Task: estimate the ML-r2SCAN+rVV10 result for amorphous Zr18S55Te27 (remark: a learned potential made the glass).
Answer: Young's modulus E 26.4 GPa

Task: estimate the ML-r2SCAN with HSE06 band edges result for a native Al interstitial in Al<sub>2</sub>Cr<sub>3</sub>N<sub>6</sub> (P6<sub>3</sub>22) (defect formation energy minimized over growth conditions) (remark: further charges may be stable).
Answer: defect formation energy with E<sub>F</sub> halfway between the VBM and CBM 5.48 eV